ML estimates

NiAl(111) deposited on ZnGa2O4(100) was studied in ML-r2SCAN+rVV10 with HSE06 band edges (remark: this method failed a lab check), where its barrier height ΦBn equals 0.6 eV.

Ta2TeS2 in P21/m was studied in ML-r2SCAN+rVV10, where its average linear thermal expansivity at T = 300 K equals 10 ppm/°C.

Within ML-HSE06 hybrid DFT, Mg4MnTe5 in Cm is found to have an estimated bandgap energy of 3.2 eV.

Within ML-r2SCAN+rVV10, a-Si0.96B0.04O1.515N0.31 (remark: a learned potential made the glass) is found to have a tensile modulus of 89 GPa.

Within ML-r2SCAN meta-GGA, Cu2ZnGeSe4 in I-4 is found to have an optical dielectric constant of 12.

Within ML-HSE06 + spin-orbit coupling, the GaSb/In0.5625Al0.4375As interface, (001) orientation, at the in-plane lattice constant of AlAs0.4375Sb0.5625 (remark: this method failed a lab check) is found to have a ΔEv (GaSb relative to In0.5625Al0.4375As) of 1.0 eV.

Within ML-r2SCAN meta-GGA, a VFeCo2(201) slab in P4/mmm is found to have a surface formation energy of 2.6 J/m^2.

Within ML-r2SCAN meta-GGA, Zr4Ga3Ge in Pm-3m is found to have an intrinsic resistivity at 300 K of 47 μΩ·cm.